Estimates for ideal, clean interfaces

| Formula | Theory | W_sep [J m⁻²] |
|---|---|---|
| film of rhombohedral RbErS₂(0001) on orthorhombic Au₂O₃(010) | ML-r2SCAN+rVV10 | 0.72 |